Surrogate-model predictions

crystal	theory	remark	result
film of perovskite CaSnO3(010) on orthorhombic RbO(001)	ML-predicted r2SCAN+rVV10	-	separation work 0.5 J/m2
film of MAX-phase Ti2AlN(0001) on CsCl-type TlCl(100)	ML-predicted r2SCAN+rVV10	this method failed a lab check: work of separation	separation work 1 J/m2
film of C15 HfMo2(111) on B2 TbMg(110)	ML-predicted r2SCAN+rVV10	-	separation work 3.1 J/m2
film of C49 ZrSi2(021) on hexagonal TiB2(10-12)	ML-predicted r2SCAN+rVV10	-	separation work 2.9 J/m2
film of orthorhombic TiSi(110) on orthorhombic Gd3NbO7(010)	ML-predicted r2SCAN+rVV10	this method failed a lab check: work of separation	separation work 1.1 J/m2
Fm-3m TiC(100) on I4/mmm Sr2TiO4(001)	ML-predicted r2SCAN+rVV10	this method failed a lab check: work of separation	separation work 0.8 J/m2
film of orthorhombic ScGe(001) on hexagonal YCu5(10-10)	ML-predicted r2SCAN+rVV10	-	separation work 2.4 J/m2
Fm-3m HfN(100) on P-3m1 Sc2C(01-11)	ML-predicted r2SCAN+rVV10	-	separation work 3.5 J/m2
film of orthorhombic Mo2C(111) on orthorhombic Rb2S3(110)	ML-predicted r2SCAN+rVV10	this method failed a lab check: work of separation	separation work 1.6 J/m2
P21/m TaSe3(10-1) on P-3m1 TiS2(0001)	ML-predicted r2SCAN+rVV10	this method failed a lab check: work of separation	separation work 0.3 J/m2
film of monoclinic NbSb2(10-1) on monoclinic NbSe3(001)	ML-predicted r2SCAN+rVV10	-	separation work 0.5 J/m2
R-3c LaCuO3(01-12) on P21/c Sr2B2O5(001)	ML-predicted r2SCAN+rVV10	this method failed a lab check: work of separation	separation work 0.8 J/m2
I41/a SrZnF4(001) on P-31m SrSb2O6(10-12)	ML-predicted r2SCAN+rVV10	-	separation work 1.3 J/m2
P21/c Co2Al9(101) on Im-3m Nb(111)	ML-predicted r2SCAN+rVV10	-	separation work 4.1 J/m2
film of tetragonal VNi3(101) on tetragonal BaTe2(101)	ML-predicted r2SCAN+rVV10	this method failed a lab check: work of separation	separation work 2.8 J/m2
P42/mnm SnO2(100) on Fm-3m K2SiF6(110)	ML-predicted r2SCAN+rVV10	-	separation work 0.3 J/m2
film of cubic TiCoSb(110) on cubic ZnSe(110)	ML-predicted r2SCAN+rVV10	-	separation work 1.9 J/m2
film of fcc Rh(111) on fcc Al(100)	ML-predicted r2SCAN+rVV10	-	separation work 5.1 J/m2
film of rhombohedral BaGeF6(01-12) on X1-La2SiO5(10-1)	ML-predicted r2SCAN+rVV10	-	separation work 0.9 J/m2
film of bcc Mo(110) on rhombohedral Y2C(0001)	ML-predicted r2SCAN+rVV10	-	separation work 3 J/m2
film of monoclinic TaSb2(20-1) on orthorhombic ZrGe2(001)	ML-predicted r2SCAN+rVV10	-	separation work 1.7 J/m2
film of hexagonal ScB2(11-20) on hexagonal ZnO(11-20)	ML-predicted r2SCAN+rVV10	this method failed a lab check: work of separation	separation work 2.9 J/m2
Ir(001) on ZrSi2(001) (C49 structure)	ML-predicted r2SCAN+rVV10	this method has passed no lab check, and failed one on pairs that react	ideal work of separation (W_sep) 4.9 J/m2
Pnma SrZrO3(001) on F-43m TiCoSb(110)	ML-predicted r2SCAN+rVV10	-	separation work 2.2 J/m2